Machine-learning estimates, not calculations

Hf0.5Zr0.5O2 in hafnia's polar orthorhombic form, with Hf and Zr in alternate (001) planes, As_Hf substitution next to lanthanum substituting for hafnium
functional: ML-predicted HSE06
remark: shallow levels aren't counted
0/-2 thermodynamic level (from VBM): 3.63 eV

beta-SiC, one B atom in place of a host C atom and the Zn-on-Si substitution side by side
functional: estimated HSE06
binding energy for all-neutral constituents: 1.51 eV

zircon (ZrSiO4), H_i interstitial beside Ba on the Zr site
functional: ML-HSE06
binding energy, neutral complex from neutral partners: 5.21 eV

monoclinic ZrO2 in P21/c, nearest-neighbor pair of a Ti_Zr substitution and a B atom occupying a Zr site
functional: ML-predicted HSE06
remark: shallow levels aren't counted
ε(0/-1) referenced to the valence band edge: 1.04 eV

wurtzite ZnO in P63mc, empty O lattice site with a single Be interstitial as its nearest neighbour
functional: ML-HSE06
remark: shallow levels aren't counted
+4/+2 level relative to the VBM: 0.69 eV

C in Fd-3m, complex of substitutional Au on the C sublattice and a Be_i interstitial
functional: ML-estimated HSE06
remark: shallow levels aren't counted
-1/-2 level below the conduction band minimum: 0.83 eV

InGaZnO4 in P2/m, vacancy of O next to interstitial K, an ordered alloy
functional: ML-estimated HSE06
binding energy at E_F = the valence band's top: -0.47 eV

zinc-blende AlAs in F-43m, nearest-neighbor pair of a Cl_i interstitial and fluorine on the arsenic site
functional: surrogate HSE06
complex binding energy for total charge +1: 2.15 eV

wurtzite AlN, W on Al's site next to Y on Al's site
functional: ML-HSE06
binding energy of the pair in charge state +1: 0.19 eV

monoclinic HfO2 in P21/c, Sn_Hf-Ni_i complex
functional: ML-estimated HSE06
remark: shallow levels aren't counted
transition level above valence band (+2/+1): 2.23 eV

silicon, complex of substitutional Se on the Si site and interstitial H at nearest-neighbour separation
functional: ML-HSE06
binding energy (positive if they attract) (Fermi level at the conduction band's bottom): 1.18 eV

hexagonal La2O3, Sc(i) with charge +1
functional: estimated HSE06
kinetic barrier to long-range diffusion: 1.52 eV